Estimated by a model fitted to DFT

cubic CoSi(100) on tetragonal CdZnTe2(100) [zincblende (110)] / surrogate r2SCAN+rVV10 (remark: this method failed a lab check: work of separation) / work of separation 1 J m⁻²
cubic ZrRh3(100) on cubic Ba3SnO(111) / surrogate r2SCAN+rVV10 / work of separation 2.7 J m⁻²
Pd(111) on O-ended PdCoO2(0001) (delafossite structure) / surrogate r2SCAN+rVV10 (remark: this method has passed no lab check, and failed one on pairs that react) / work of separation 2.9 J m⁻²
Fm-3m Rh(100) on P4/mmm Sr2Nb5O9(001) / surrogate r2SCAN+rVV10 / work of separation 2.3 J m⁻²
Pb(001) on a Mo2B(101) substrate / surrogate r2SCAN+rVV10 (remark: this method has passed no lab check, and failed one on pairs that react) / work of separation 2.2 J m⁻²
cubic Fe4N(100) on cubic ZnGa2O4(100) / surrogate r2SCAN+rVV10 (remark: this method failed a lab check: work of separation) / work of separation 3.7 J m⁻²
P-3m1 TiTe2(0001) on P63/mmc Tc(0001) / surrogate r2SCAN+rVV10 / work of separation 1.7 J m⁻²
Cmcm NiB(010) on P-3m1 SrZn2As2(10-11) / surrogate r2SCAN+rVV10 (remark: this method failed a lab check: work of separation) / work of separation 1.1 J m⁻²
P213 RhSi(110) on P4/mmm MnIr(101) / surrogate r2SCAN+rVV10 / work of separation 3.5 J m⁻²
CrB-type NiB(010) on spinel ZnRh2O4(110) / surrogate r2SCAN+rVV10 (remark: this method failed a lab check: work of separation) / work of separation 2.5 J m⁻²
R-3m Ba3As2O8(01-12) on P4/nmm LaCuOS(102) / surrogate r2SCAN+rVV10 / work of separation 1 J m⁻²
Pm-3m SrTiO3(100) on F-43m GaSb(100) / surrogate r2SCAN+rVV10 / work of separation 0.9 J m⁻²
Ga(010) on a BaF2(111) substrate / surrogate r2SCAN+rVV10 (remark: this method failed a lab check: a work of adhesion's change between two substrates) / work of separation 0.4 J m⁻²
fcc Pt(100) on rhombohedral RbYS2(0001) / surrogate r2SCAN+rVV10 (remark: this method failed a lab check: work of separation) / work of separation 0.5 J m⁻²
orthorhombic Ir3Si4(100) on trigonal Zr5Te6(10-10) / surrogate r2SCAN+rVV10 / work of separation 1.8 J m⁻²
cuprite Cu2O(110) on cubic RbGeI3(110) / surrogate r2SCAN+rVV10 / work of separation 0.7 J m⁻²
hexagonal ZrNi3(0001) on orthorhombic LaGaO3(110) / surrogate r2SCAN+rVV10 (remark: this method failed a lab check: work of separation) / work of separation 2.3 J m⁻²
hexagonal Pd2Si(0001) on α-Ti3AlC2(0001) / surrogate r2SCAN+rVV10 / work of separation 4.1 J m⁻²
cubic TiRu(111) on B2 HoRh(111) / surrogate r2SCAN+rVV10 / work of separation 4.1 J m⁻²
P6/mmm YSi2(10-10) on Pm-3m ZrRu(110) / surrogate r2SCAN+rVV10 / work of separation 3.1 J m⁻²
cubic CsAu(110) on trigonal Mg3Nb6O11(11-20) / surrogate r2SCAN+rVV10 / work of separation 1.4 J m⁻²
bcc Mo(110) on tetragonal Hf2Ge(101) / surrogate r2SCAN+rVV10 / work of separation 4.4 J m⁻²
Fm-3m TaN(100) on P6/mmm AlB2(0001) / surrogate r2SCAN+rVV10 / work of separation 3.6 J m⁻²
tetragonal TaO2(101) on orthorhombic AlGaN2(100) [wurtzite (11-20)] / surrogate r2SCAN+rVV10 (remark: this method failed a lab check: work of separation) / work of separation 3.1 J m⁻²
half-Heusler TmNiSb(100) on cubic KMgF3(100) / surrogate r2SCAN+rVV10 / work of separation 0.7 J m⁻²
hexagonal Ti3Se4(11-20) on tetragonal HfSiS(001) / surrogate r2SCAN+rVV10 / work of separation 0.5 J m⁻²
tetragonal HfO2(001) on orthorhombic Sr2SnS4(100) / surrogate r2SCAN+rVV10 / work of separation 0.6 J m⁻²
rhombohedral Bi(0001) on cubic TaN(100) / surrogate r2SCAN+rVV10 / work of separation 0.8 J m⁻²
Pmmn RuB2(100) on Fm-3m Mg2Sn(111) / surrogate r2SCAN+rVV10 (remark: this method failed a lab check: work of separation) / work of separation 1.8 J m⁻²
hexagonal Zr(0001) on cubic PbTe(100) / surrogate r2SCAN+rVV10 (remark: this method failed a lab check: work of separation) / work of separation 2.3 J m⁻²
cubic ScSb(100) on palmierite-type Ba3V2O8(0001) / surrogate r2SCAN+rVV10 (remark: this method failed a lab check: work of separation) / work of separation 0.3 J m⁻²
Ca(001) on a VC(110) substrate / surrogate r2SCAN+rVV10 (remark: this method has passed no lab check, and failed one on pairs that react) / work of separation 2.9 J m⁻²